compound  symmetry  method  result
Nb2Ge  P42/mnm  ML-r2SCAN meta-GGA  Young's modulus 236 GPa
Ti$_{2}$MnB$_{2}$  P4/mbm  ML-r2SCAN meta-GGA  elastic constant (C66) 201 GPa